ML-r2SCAN meta-GGA predicts that half-Heusler IrZrSb has an estimated energy gap of 1.45 eV.